Machine-learning estimates, not calculations

Hf hopping between interstitial positions in 3C-SiC in F-43m, no. 216 (singly positive) was studied in ML-predicted HSE06, where its migration barrier equals 1.84 eV.